Estimates, from a fitted model

For each compound: ML-estimated formation energy [eV atom⁻¹]; ML-estimated maximum zone-centre phonon frequency [cm^-1]
TaSr₅N₅: -1.08 716
CaPdI₄: -0.97 238
Nd0.2Sr0.8Br2 (Pnma): -2.40 172
Zn₃Sm₂(SiO₄)₃: -3.00 1000
YF₂: -3.74 403
CsMgH₃: -0.35 1138
S₂SiH₄O₁₀: -1.62 2789
TbOF: -4.21 495
Rb₅Li₃IrBr₁₂: -1.56 263
Li₂CaO₂: -2.55 520
CsCoBi₂F₉: -2.49 537
TaBr₄: -1.04 279
CaNd₂O₄: -3.58 578
Zr₅Au₃: -0.47 223
Hg3Rh5 (Cmmm): 0.08 222
Mn₃Si₅: -0.30 498
Na₃MoN₃: -0.47 930
KMgGa2H9: -0.14 1992
Ti₂CAs (P6₃/mmc): -1.02 586
Cs₂GeTe₃: -0.80 244
K₃YbSbF₉: -3.27 562
K₂Sn₆Se₁₃ (C2/m): -0.58 244
LaHo₃CrSb₆: -0.93 206
Na₂PtF₆: -2.27 616
CsGdF₄: -3.94 401
K₄SiTe₄: -0.99 368
AgHgBrO: -0.47 535
LaNiAl₃: -0.60 337
NbSn₅: -0.14 200
CrCa2O5: -2.66 926
Mn₃B₂(SiS₄)₃: -0.85 751
Mn₀.₀₈Sc₀.₉₂H₂: -0.65 1353